| compound | symmetry | case | method | κL (avg., isotopically pure, 300 K, r2SCAN-BTE) [W/m-K] |
|---|---|---|---|---|
| Ba3BN3 | P4/mmm | temperature: 300 | ML-r2SCAN meta-GGA | 2.14 |
| Zn9Cd3Sn4O16 | R3 | - | ML-r2SCAN meta-GGA | 2.36 |